At the ML-r2SCAN level, a Co₃Si gate on amorphous SiO₂ (remark: a learned potential made the glass) shows an unrelaxed work of separation of 0.65 J/m^2. According to ML-r²SCAN+U on a learned potential's paths, V_{Ba} migration in BaMnO₃ (Pnma) (ion charge: 3, path: the easiest) has an E_mig of 2.20 eV. At the ML-HSE06 level, the Al_{Ge} defect in GeSe (Pnma) (remark: further charges may be stable) shows a (−1/0) charge transition level above the VBM of 0.86 eV. At the ML-evGW0 level, In₂GeSe (I-42d) shows a predicted band gap of 0.47 eV.